{"compound": "a-Al19.9La14.5Si4.7O60.9", "method": "an ML model of a learned potential", "ρ [g/cc]": 4.31}
{"compound": "amorphous Sb13Te87", "method": "an ML model of a learned potential", "ρ [g/cc]": 6.04}
{"compound": "amorphous germanium-silicon-antimony-selenium (33 at.% Ge, 5 at.% Si, 26 at.% Sb and 36 at.% Se)", "method": "an ML model of a learned potential", "ρ [g/cc]": 4.93}
{"compound": "a-Sr37Si9.8O46.3N6.9", "method": "an ML model of a learned potential", "ρ [g/cc]": 4.15}